Approximate values from a learned model for materials that may not exist

With ML-HSE06 with spin–orbit coupling, we obtain for the GaSb/AlAs0.8125P0.0625Sb0.125 heterojunction, (001) orientation, at the in-plane lattice constant of GaSb (remark: this method failed a lab check) a valence-band edge of GaSb above that of AlAs0.8125P0.0625Sb0.125 of 0.69 eV.

Calculations on the Mg0.125Zn0.875S/Cd0.6875Zn0.3125S heterojunction, (001) orientation, at the in-plane lattice constant of GaP with ML-HSE06 with spin–orbit coupling (remark: this method failed a lab check) yield a valence-band edge of Zn0.875Mg0.125S above that of Zn0.3125Cd0.6875S of -0.21 eV.